Properties predicted by machine learning for materials that may not exist (not first-principles results).

* LaRh₂(100)/Ru(10-11) interface, lattice match 4: ML-r2SCAN+rVV10 minimum interfacial distance 2.5 Å
* Fm-3m Pt(100) on P6/mmm LaGa2(10-12), fit 4: ML-r2SCAN+rVV10 minimum interfacial distance 2.5 Å
* TiTc(110)/cubic LaAlO₃(110) interface: ML-r2SCAN+rVV10 minimum interfacial distance 2.0 Å
* Nb₂O₅(100)/LaTaO₄(100) interface, lattice match 3: ML-r2SCAN+rVV10 minimum interfacial distance 2.1 Å
* WC(11-20)/Al(111) interface, lattice match 2: ML-r2SCAN+rVV10 minimum interfacial distance 2.1 Å
* CaI₂(0001)/SiGe(110) interface: ML-r2SCAN+rVV10 minimum interfacial distance 3.8 Å
* Bi₂TeO₆(110)/LuNbO₄(010) interface: ML-r2SCAN+rVV10 minimum interfacial distance 2.2 Å
* F-43m GaAs(111)B on Pnma CaSc2O4(001): ML-r2SCAN+rVV10 minimum interfacial distance 1.9 Å